a (0001)-oriented RuCu2O4 surface (P-3m1, trigonal) was studied in ML-r2SCAN, where its surface energy equals 0.24 J m⁻².

Sc4Ta9Ti3GaCo11 (R3m) was studied in ML-r2SCAN, where its estimated energy gap equals 0.00 eV.

A neutral Ag vacancy in Ag2CO3 (P21/m) (Ag-rich) was studied in ML-r2SCAN, where its defect formation energy equals 0.46 eV.

Al0.9P0.1O1.6 on top of 4H-SiC was studied in ML-r2SCAN with hybrid band edges (remark: a learned potential made the glass; this method failed a lab check), where its conduction band offset (CBO, barrier for electrons) equals 1.34 eV.

Within ML-r2SCAN, Al4GaAs5 (I-4, tetragonal) is found to have a bulk modulus of 75 GPa.

(TeO2)0.71(Al2O3)0.183(MgO)0.107 glass was studied in an ML model of a learned potential, where its dens. equals 4.14 g/cc.

F on Se's site in Na2Se (Fm-3m) was studied in ML-r2SCAN+rVV10 with HSE06 band edges (remark: further charges may be stable), where its transition level ε(+/0) measured from the VBM equals 2.57 eV.

Within ML-DD-RSH-CAM, a Sr_Be center in BeZn2O3 (Imm2, orthorhombic) (remark: further charges may be stable) is found to have a transition level ε(+/0) measured from the VBM of 1.32 eV.

Within ML-HSE06 with spin–orbit coupling, an InAs/GaSb0.1875As0.8125 heterostructure (substrate: GaSb(001)) (remark: this method failed a lab check) is found to have a conduction band offset E_c(GaAs0.8125Sb0.1875) − E_c(InAs) of 0.21 eV.

Fe3Si on Ge(110) was studied in ML-r2SCAN with HSE06 band edges (remark: this method failed a lab check), where its n-type SBH equals 0.47 eV.

Within ML-r2SCAN with HSE06 band edges, RhGa in contact with Ge(001) (remark: this method failed a lab check) is found to have an n-type SBH of 0.62 eV.

A neutral V_Sr center in Rh3SrAs2 (C2/m, monoclinic) (in the strontium-rich limit) was studied in ML-r2SCAN, where its defect formation energy equals 3.47 eV.